Machine-learning estimates, not calculations

* 4H-SiC, Va_Si-mediated Cr_Si diffusion, charge state 0: estimated hybrid DFT (HSE06) migration barrier 5.67 eV